| Compound | Space group | Case | Method | Remark | Result |
|---|---|---|---|---|---|
| Sc3Ti3TaTe8 | Pmm2 | - | ML-r2SCAN | - | RMS Fermi velocity 2.12 ×10⁵ m/s |
| MnLi₂F₆ | P4₂/mnm, no. 136 | - | ML-r2SCAN+U | - | minimum phonon thermal conductivity 1.47 W/(m·K) |
| BaAl | Pbcm, no. 57 | - | ML-r2SCAN | - | Poisson's ratio 0.237 |
| La₂Ce₁₄Sb₇Pt | I4/mmm, no. 139 | - | ML-r2SCAN+rVV10 | - | cohesive energy (E_coh) 4.96 eV per atom |
| LaCoHGe₂ | R3, no. 146 | - | ML-r2SCAN | - | mean sound velocity v_m 3.21 km s⁻¹ |
| Sr₂MgSbAs | Cmc2₁, no. 36 | - | ML-HSE06 | - | optical index n 2.79 |
| CsKPbF6 | P312 | - | ML-r2SCAN | - | conduction-band density-of-states effective mass 1.20 mₑ |
| NaS₂ | R3c, no. 161 | - | ML-r2SCAN+rVV10 shifted to the HSE06 gap | - | estimated blueshift of the absorption onset from the bandgap 0.102 eV |
| ZnSnP2 | I-42d | Sn on Zn's site | ML-DD-RSH-CAM | further charges may be stable | donor ionization energy (+1/0) 0.16 eV |
| LaAlTeO₆ | C2/c, no. 15 | - | ML-r2SCAN+U | - | estimated band gap volume deformation potential -5.93 eV |
| Ba₂SrPo₃ | P3̄m1, no. 164 | - | ML-r2SCAN+rVV10 | - | vib. free energy (298 K) -84 meV atom⁻¹ |
| Cl₂W₂O₇ | C2/m, no. 12 | - | ML-r2SCAN+U | - | vib. free energy (298 K) 33 meV atom⁻¹ |
| C₈H₂₀Cl₄N₂Pb | P2₁/c, no. 14 | - | ML-r2SCAN+rVV10 | - | stiffness coefficient c11 24 GPa |
| InGa₁₀Pd₇Pt₄ | P4/mmm, no. 123 | - | ML-r2SCAN | - | g(E_F) 0.302 per eV per atom |
| MgAu₂Zn | Fm3̄m, no. 225 | - | ML-r2SCAN | - | reflectance at 450 nm 82.3 % |
| Ag3PdCu | Cmcm | - | ML-r2SCAN | - | imaginary dielectric function ε_2 (interband only) at 2 eV 9.4 |
| TiZn₃ deposited on GaSb (100) | - | - | ML-r2SCAN with HSE06 band edges | this method failed a lab check | p-type Schottky barrier height 0.20 eV |
| BaSrMg₂Se₂O₂ | C2/c, no. 15 | - | ML-r2SCAN | - | hole density-of-states effective mass 2.11 mₑ |
| BiI₂Br | C2/m, no. 12 | - | ML-r2SCAN+rVV10 | - | vib. free energy (100 K) -0.3 meV atom⁻¹ |
| MgGa₃Pd₂ | P6₃/mmc, no. 194 | - | ML-r2SCAN | - | imaginary dielectric function ε_2 (interband only) at 2 eV 19.8 |
| K₅La₄Si₄O₁₆Cl | P4̄2m, no. 111 | - | ML-r2SCAN | - | vib. free energy (298 K) 32 meV atom⁻¹ |
| F20H20CuN10O8 | P-1 | - | ML-r2SCAN+rVV10 shifted to the HSE06 gap | - | birefringence Δn at 589 nm 0.063 |
| Cs3Tb2Br9 | R-3c | - | ML-r2SCAN with spin–orbit coupling | - | SOC-induced conduction-band spin splitting 0.0 meV |
| TaV₂S₆ | P1̄, no. 2 | - | ML-r2SCAN+rVV10 | - | E_ZPE 44.8 meV atom⁻¹ |